Estimates, from a fitted model

ML-estimated lattice parameter c [nm]:
GdLi<sub>2</sub>Si<sub>2</sub> (#139) is 0.935
Ag<sub>4</sub>RbS<sub>3</sub> (#123) is 0.892
SbCuGaS (#129) is 1.356
MnCsC<sub>2</sub> (#131) is 0.863
P-3m1 Tb0.06Yb0.94Mn2Sb2 is 0.785
CoAlCaO<sub>4</sub> (#182) is 0.890
Mn<sub>1.62</sub>Zn<sub>0.38</sub>Re<sub>3</sub>O<sub>8</sub> (#186) is 0.962
V<sub>4</sub>Li<sub>2</sub>BaO<sub>12</sub> (#125) is 0.784
SnNi<sub>2</sub>Y<sub>2</sub> (#127) is 0.3453
Pd<sub>4</sub>Be (#92) is 0.553
P63 Er3FeGaS7 is 0.606
P63/mmc NdErCoBi3 is 0.947
Cd<sub>2</sub>Pt<sub>4</sub>Ca (#139) is 0.721
Y<sub>2</sub>S<sub>2</sub>Te (#164) is 1.098
Ti<sub>4.79</sub>Hf<sub>0.25</sub>Si<sub>2.44</sub>Al<sub>0.52</sub> (#193) is 0.560
CoNaTe (#129) is 0.765
Er<sub>2</sub>SeC (#194) is 1.383
Au<sub>3</sub>Ga<sub>7</sub>Nd (#167) is 1.534
P4/nmm TePAs is 0.887
Sr<sub>3</sub>AsS<sub>4</sub>Cl (#186) is 0.812
As<sub>0.04</sub>Nb<sub>0.96</sub>Se<sub>2</sub> (#194) is 1.713
LaZn<sub>2</sub>Pd<sub>2</sub> (#129) is 0.802
Y<sub>2</sub>Ba<sub>3</sub>Cl<sub>2</sub>O<sub>5</sub> (#139) is 2.392
I-4m2 Hg2Cd3Te3.7S1.3 is 1.988